Machine-learning estimates, not calculations

Within surrogate HSE06, C on O's site next to interstitial Na in hexagonal La2O3 is found to have a binding energy of the complex formed via C_O(+4) + Na_i(+1) → C_O–Na_i(+5) of -0.23 eV.
Within ML-predicted HSE06, Si at a Ga site beside As at an O site in monoclinic Ga2O3 is found to have a binding energy (positive if they attract) (Fermi level at the host's own trapped hole's level) of -1.36 eV.
Si on the Al sublattice directly beside substitutional S on the As site in zinc-blende AlAs [F-43m] was studied in surrogate HSE06, where its Fermi-level-dependent binding energy at the conduction band's bottom equals 0.31 eV.
Ca on Si's site next to Si on C's site in 4H-SiC [P63mc] was studied in estimated HSE06, where its binding energy of the +2 complex equals 2.5 eV.
Within estimated HSE06, Fe on Hf's site next to La on Hf's site in Hf0.5Zr0.5O2 in hafnia's polar orthorhombic form, with Hf and Zr in alternate (001) planes is found to have a binding energy with pair and constituents neutral of 0.61 eV.
Substitutional Ca on the W sublattice next to an extra, interstitial Na atom in bulk 2H-WSe2 was studied in ML-predicted HSE06, where its pair binding energy (Ca_W(-1) + Na_i(+1) → Ca_W–Na_i(0)) equals 0.64 eV.
Within ML-estimated HSE06, a complex of a single Cu interstitial and an extra N atom between lattice sites at nearest-neighbour separation in diamond is found to have a binding energy (positive if they attract) (Fermi level at the valence band's top) of 0.25 eV.
The Ag_B-Hf_B complex in c-BAs was studied in surrogate HSE06, where its binding energy of the complex formed via Ag_B(-1) + Hf_B(+1) → Ag_B–Hf_B(0) equals 0.6 eV.
A complex of F replacing an O atom and Lu in place of one Al atom in rhombohedral LaAlO3 was studied in ML-estimated HSE06, where its equilibrium binding energy at the conduction band's bottom equals 0.18 eV.
Within surrogate HSE06, Al on Ge's site next to O on Si's site in zinc-blende SiGe [F-43m] (an ordered alloy) is found to have a binding energy at E_F = mid-gap of 1.24 eV.
Ca on B's site next to interstitial Li in BN [F-43m] was studied in estimated HSE06, where its fixed-charge binding energy (q = 0) equals 1.63 eV.
A complex of Hf substituting for Ga and a vacancy left by a missing Ga atom at nearest-neighbour separation in wurtzite GaN was studied in ML-estimated HSE06, where its complex binding energy, Hf_Ga(+1) + v_Ga(-1) → Hf_Ga–v_Ga(0) equals 1.04 eV.